Surrogate-model predictions

trigonal Ta2C (01-11)/rhombohedral HgIn (10-14) junction by estimated r2SCAN+rVV10 → work of separation 2.1 J/m²
cubic MgPd (110)/eulytite-type Bi4Ge3O12 (110) junction by estimated r2SCAN+rVV10 (remark: this method failed a lab check: work of separation) → work of separation 1.7 J/m²